Surrogate-model predictions

Interstitial Li next to interstitial Mn in HfO2 (Pca21) was studied in ML-HSE06 (remark: shallow levels aren't counted), where its +4/+3 ionization level above the VBM equals 2.06 eV.

A nearest-neighbor pair of phosphorus at an oxygen site and boron replacing a silicon atom in α-quartz SiO2 was studied in surrogate HSE06 (remark: shallow levels aren't counted), where its ε(0/-1) above the valence band maximum equals 4.76 eV.

The C_O substitutional defect in the first coordination shell of the Cu_i defect in beta-Ga2O3 (C2/m) was studied in ML-estimated HSE06 (remark: shallow levels aren't counted), where its +1/-1 thermodynamic level (from VBM) equals 3.11 eV.

Within estimated HSE06, a phosphorus atom occupying a nitrogen site next to silicon in place of one boron atom in h-BN (remark: shallow levels aren't counted) is found to have a transition level above valence band (0/-1) of 3.48 eV.

The Sc_Al substitutional defect in the first coordination shell of the As_N substitutional defect in wurtzite AlN was studied in surrogate HSE06 (remark: shallow levels aren't counted), where its transition level above valence band (+2/+1) equals 0.85 eV.

Within ML-HSE06, Hf in place of one In atom next to an extra, interstitial Zn atom in crystalline InGaZnO4, with Ga and Zn ordered in rows (remark: shallow levels aren't counted) is found to have a +3/+1 charge-state transition energy above the VBM of 2.56 eV.

Within ML-estimated HSE06, a nearest-neighbor pair of an extra, interstitial nitrogen atom and a strontium atom occupying an indium site in In0.5Ga0.5As, with In and Ga in alternate (001) planes (the real alloy is mostly random) (remark: shallow levels aren't counted) is found to have a ε(0/-1) − E_V of 0.63 eV.

Within ML-estimated HSE06, the nearest-neighbour configuration of Fe at a site normally held by Zr and one N atom in place of a host O atom in monoclinic ZrO2 (remark: shallow levels aren't counted) is found to have a +2/+1 level, VBM-referenced of 1.95 eV.

Within ML-HSE06, C on Be's site next to interstitial Co in alpha-BeO (remark: shallow levels aren't counted) is found to have a -2/-3 thermodynamic level (from VBM) of 8.21 eV.

A nearest-neighbor pair of a molybdenum atom occupying an aluminum site and a lanthanum atom occupying an aluminum site in α-Al2O3 was studied in ML-estimated HSE06 (remark: shallow levels aren't counted), where its location of ε(+2/+1) above the valence band edge equals 2.72 eV.

Mn substituting for Zn next to Ni at a Zn site in B4 ZnO was studied in ML-predicted HSE06 (remark: shallow levels aren't counted), where its E(+2/+1) − E_VBM equals 0.12 eV.

The nearest-neighbour configuration of a single Ag atom replacing Ge and substitutional Ga on the Ge site in quartz-type GeO2 was studied in surrogate HSE06 (remark: shallow levels aren't counted), where its -1/-2 level relative to the VBM equals 2.5 eV.

A nearest-neighbor pair of P at an O site and F replacing an O atom in bixbyite In2O3 (Ia-3) was studied in surrogate HSE06 (remark: shallow levels aren't counted), where its E(+4/+2) − E_VBM equals 1.4 eV.

Within ML-predicted HSE06, Fe on La's site next to interstitial O in hexagonal La2O3 (P-3m1) (remark: shallow levels aren't counted) is found to have a position of the +2/+1 level above the VBM of 0.76 eV.

Ga on the Si sublattice with the Ga-on-Si substitution as its nearest neighbour in hafnon (HfSiO4) was studied in ML-HSE06 (remark: shallow levels aren't counted), where its energy of the -1/-2 transition above the valence band top equals 1.36 eV.

Within ML-HSE06, In on Ga's site next to interstitial F in zinc-blende GaAs (F-43m) (remark: shallow levels aren't counted) is found to have a +1/-1 level relative to the VBM of 0.17 eV.

A nearest-neighbor pair of nitrogen on the oxygen site and lithium substituting for yttrium in cubic Y2O3 (Ia-3) was studied in estimated HSE06 (remark: shallow levels aren't counted), where its thermodynamic charge transition level (+1/0) from the valence band equals 2.32 eV.

A single Be interstitial and the La-on-Ga substitution side by side in wurtzite GaN was studied in ML-HSE06 (remark: shallow levels aren't counted), where its ε(+2/+1) − E_V equals 3.18 eV.

Within surrogate HSE06, one F atom in an interstitial position and a single C atom replacing S side by side in 2H-MoS2 (P63/mmc) (remark: shallow levels aren't counted) is found to have a -1/-2 level, VBM-referenced of 1.31 eV.

A N_i interstitial beside Al replacing a Zn atom in zinc-blende ZnSe was studied in surrogate HSE06 (remark: shallow levels aren't counted), where its transition level for +1/0 relative to the VBM equals 0.43 eV.

The C_O-V_O pair in rock-salt MgO was studied in ML-estimated HSE06 (remark: shallow levels aren't counted), where its -1/-2 level, VBM-referenced equals 4.79 eV.

A complex of Si substituting for N and a Fe atom at an interstitial site in β-Si3N4 was studied in estimated HSE06 (remark: shallow levels aren't counted), where its thermodynamic charge transition level (-2/-3) from the valence band equals 5.57 eV.

A vacant Hf site and substitutional Zn on the Zr site on neighbouring sites in HfZrO4 (Pc) (an ordered alloy) was studied in ML-estimated HSE06 (remark: shallow levels aren't counted), where its transition level for -2/-3 relative to the VBM equals 2.01 eV.

Ag on the Ge sublattice immediately neighbouring the C interstitial in SiGe, ordered as zinc blende (the real alloy is random) was studied in ML-predicted HSE06 (remark: shallow levels aren't counted), where its E(+1/0) − E_VBM equals 0.12 eV.

A nearest-neighbor pair of a H atom at an interstitial site and Li in place of one Ce atom in fluorite CeO2 was studied in ML-predicted HSE06 (remark: shallow levels aren't counted), where its 0/-2 thermodynamic level (from VBM) equals 1.35 eV.